Pd(111) on CoSi2(110) (fluorite structure) by ML-r2SCAN+rVV10 (remark: this method failed a lab check) → work of separation 4.32 J m-2
Fe (110) on a Ti-terminated Ti2AlC (0001) substrate by ML-r2SCAN+rVV10 (remark: this method failed a lab check) → work of separation 4.91 J m-2
Ir(001) on GaPO4(01−12) (berlinite structure) by ML-r2SCAN+rVV10 (remark: this method failed a lab check) → work of separation 1.25 J m-2
K (110) on a LiNbO3 (11−20) substrate by ML-r2SCAN+rVV10 (remark: this method failed a lab check) → work of separation 0.71 J m-2